ML estimates:

crystal & space group & functional & remark & estimated band-gap energy [eV] \\
\hline
tetragonal TmHf$_{6}$Ti$_{2}$N$_{9}$ & I4/mmm & ML-r2SCAN+rVV10 & 4f levels left out & 0.00 \\
orthorhombic WPd$_{5}$Rh$_{6}$ & Immm & ML-r²SCAN & - & 0.00 \\
LuPtPd & P-62m & ML-r²SCAN & - & 0.00 \\
Mn3FeAl11 & P1 & ML-r²SCAN & - & 0.00 \\
tetragonal InNbO$_{5}$ & P4/n & ML-r2SCAN+U+rVV10 & - & 2.56 \\
orthorhombic NbPt$_{2}$ & Immm & ML-r²SCAN & - & 0.00 \\
monoclinic Ni$_{3}$(PO$_{4}$)$_{2}$ & P2/c & ML-r²SCAN & - & 2.38 \\
orthorhombic Ca$_{7}$Ge$_{2}$Te$_{2}$ & Imm2 & ML-GGA-PBEsol & - & 0.00 \\
CaYCo2Pd2 & Fm-3m & ML-r²SCAN & - & 0.00 \\
monoclinic Rb$_{3}$Al$_{2}$P$_{3}$ & P2$_{1}$/m & ML-r2SCAN+rVV10 & - & 1.92 \\
monoclinic CaAgScF$_{6}$ & P2$_{1}$ & ML-r²SCAN & - & 3.72 \\
SrCaSe2 & P4/mmm & ML-r2SCAN+rVV10 & - & 2.55 \\